Output of a DFT surrogate for known or invented materials (not calculations)

ScGa₇Se₂₀ [Cm]
functional: ML-G0W0 with spin-orbit coupling
predicted band gap: 1.88 eV

La₆IrO₁₂ [R3̄]
functional: ML-DFT-HSE06
predicted band gap: 2.21 eV

Cu3Fe4AmO12 [Im-3]
functional: ML-DFT-HSE06
predicted band gap: 1.57 eV

BaSrSb₄O₁₂ [C2/c]
functional: ML-DFT-HSE06
predicted band gap: 3.78 eV

Os₄GeSi₅ [P2₁2₁2]
functional: ML-DFT-HSE06
predicted band gap: 1.19 eV

C₁₄H₆CrO₆S [P1̄]
functional: ML-DFT-HSE06
predicted band gap: 3.07 eV

AlTi₃N₂ [P6₃/mmc]
functional: ML-DFT-HSE06
predicted band gap: 0.00 eV

Ca9Si8Te3C16 [P-1]
functional: ML-DFT-HSE06
predicted band gap: 0.82 eV

Sc2Pt2GeP [P4mm]
functional: ML-DFT-HSE06
predicted band gap: 0.00 eV

MgP₂TeS₆ [C2/c]
functional: ML-DFT-HSE06
predicted band gap: 2.03 eV

Rb₁₂Sr₂YAlTe₈Se₃ [C2]
functional: ML-DD-r2SCANH with spin-orbit coupling
predicted band gap: 3.54 eV

BiMg2O2(AsO4) [Cmcm]
functional: ML-DFT-HSE06
predicted band gap: 4.90 eV

Ga₃AsSe₃ [P1̄]
functional: ML-DD-RSH-CAM with spin-orbit coupling
predicted band gap: 1.75 eV

copper(II) gallate [P2₁/m]
functional: ML-DFT-HSE06
predicted band gap: 3.49 eV

RbMn2Br6 [C2/m]
functional: ML-DFT-HSE06
predicted band gap: 0.00 eV

stannous bromide [P6₃/m]
functional: ML-DFT-HSE06
predicted band gap: 3.16 eV

Nb₅WOs₂ [P3₁21]
functional: ML-DFT-HSE06
predicted band gap: 0.00 eV

CdBe3S4 [P-4m2]
functional: ML-DFT-HSE06
predicted band gap: 3.58 eV

In₂₇SbP₂₆ [F4̄3m]
functional: ML-DFT-HSE06
predicted band gap: 1.29 eV

zinc metavanadate [Cmce]
functional: ML-DFT-HSE06
predicted band gap: 3.98 eV

Zr4MnRuO [F-43m]
functional: ML-DFT-HSE06
predicted band gap: 0.00 eV

Tl₃NbS₄ [I4̄3m]
functional: ML-GW (G0W0 from r2SCAN)
predicted band gap: 3.44 eV

NaBiAl₂Se₄ [I4̄2m]
functional: ML-DFT-HSE06
predicted band gap: 1.30 eV

Mg₃Zn₆Sb₄As₂O₂₄ [P2₁/m]
functional: an ML model of an optimally tuned hybrid
predicted band gap: 4.19 eV

AgGaGeO₄ [I4̄]
functional: ML-DFT-HSE06
predicted band gap: 2.96 eV

Cs2Rb2Be3O5 [P-1]
functional: ML-DD-r2SCANH with spin-orbit coupling
predicted band gap: 6.45 eV

PaP₂Se₆ [P4₂/m]
functional: ML-DFT-HSE06
predicted band gap: 2.00 eV

CrHf₁₅O₃₂ [P1]
functional: ML-DFT-HSE06
predicted band gap: 2.92 eV

Zr₃GeO₈ [P4/nbm]
functional: ML-G0W0 with spin-orbit coupling
predicted band gap: 6.04 eV

ZrOClH [C2/m]
functional: ML-HSE06+D3
predicted band gap: 3.92 eV

Rb12In4BiI15Cl6 [P2]
functional: ML-DFT-HSE06
predicted band gap: 2.43 eV

Ba₃SrRuO₆ [R3̄c]
functional: ML-DFT-HSE06
predicted band gap: 1.84 eV